Machine-learning estimates, not calculations

Q: What does estimated DFT (r2SCAN) give for B$_\text{i}$ diffusion in α-quartz GeO$_{2}$ (P3$_{1}$21, no. 152) (charge state -1)?
A: The migration barrier is 2.18 eV.

Task: estimate the estimated hybrid DFT (HSE06) result for a pair made of a tellurium atom occupying an oxygen lattice site and an iron atom occupying a titanium lattice site in rutile (TiO$_{2}$) (remark: shallow levels aren't counted).
Answer: transition level above valence band (+7/+6) 0.16 eV

Task: estimate the surrogate hybrid DFT (HSE06) result for a pair made of the gallium vacancy and a manganese atom occupying a gallium lattice site in cubic GaSb (remark: shallow levels aren't counted).
Answer: transition level above valence band (0/-1) 0.1 eV

Q: What does surrogate hybrid DFT (HSE06) give for a pair made of a tantalum atom occupying a silicon lattice site and a magnesium atom occupying a hafnium lattice site in hafnon (HfSiO$_{4}$)?
A: The binding energy (positive if they attract) (Mg_Hf(0) + Ta_Si(+1) → Mg_Hf–Ta_Si(+1)) is 0.52 eV.

Q: What does estimated hybrid DFT (HSE06) give for a pair made of a manganese interstitial and a manganese interstitial in cubic BAs (F-43m, no. 216) (remark: shallow levels aren't counted)?
A: The transition level above valence band (+2/+1) is 0.72 eV.

Task: estimate the surrogate hybrid DFT (HSE06) result for a pair made of a nitrogen interstitial and a monovacancy in cubic diamond (C) (remark: shallow levels aren't counted).
Answer: transition level above valence band (0/-1) 2.64 eV

Task: estimate the ML-predicted hybrid DFT (HSE06) result for Te on Si's site next to interstitial vanadium (V, which isn't a vacancy) in diamond cubic Si (Fd-3m).
Answer: binding energy (positive if they attract) (Fermi level at the conduction band's bottom) 0.98 eV

Q: What does surrogate hybrid DFT (HSE06) give for a pair made of a sodium atom occupying a zirconium lattice site and a calcium atom occupying a zirconium lattice site in monoclinic ZrO$_{2}$?
A: The binding energy (positive if they attract) (Fermi level at the host's own trapped hole's level) is 1.03 eV.

Task: estimate the ML-hybrid DFT (HSE06) result for a pair made of a strontium atom occupying an indium lattice site and a molybdenum atom occupying an indium lattice site in cubic In$_{2}$O$_{3}$.
Answer: binding energy (positive if they attract) (Fermi level at the host's own trapped hole's level) 0.59 eV

Task: estimate the ML-hybrid DFT (HSE06) result for a pair made of a tantalum atom occupying an indium lattice site and a tantalum atom occupying an indium lattice site in zinc-blende InP (F-43m, no. 216).
Answer: binding energy (positive if they attract) (Ta_In(+2) + Ta_In(+2) → Ta_In–Ta_In(+4)) -1.19 eV

Q: What does estimated hybrid DFT (HSE06) give for Co$_\text{i}$ diffusion in wurtzite ZnO (P6$_{3}$mc, no. 186) (charge state +3)?
A: The migration barrier is 1.35 eV.

Task: estimate the estimated hybrid DFT (HSE06) result for a pair made of a hydrogen interstitial and a phosphorus atom occupying an aluminum lattice site in theta-Al$_{2}$O$_{3}$ (remark: shallow levels aren't counted).
Answer: transition level above valence band (+1/-1) 5.12 eV